Estimates for ideal, clean interfaces

{"compound": "TiTc(100) grown on CdZnTe2(112) [zincblende (110)]", "method": "ML-predicted r2SCAN+rVV10", "remark": "this method failed a lab check: work of separation", "work of separation per unit area [J m-2]": 2.16}
{"compound": "Pnma TiSi(210) on Fm-3m Al(100)", "method": "ML-predicted r2SCAN+rVV10", "work of separation per unit area [J m-2]": 2.27}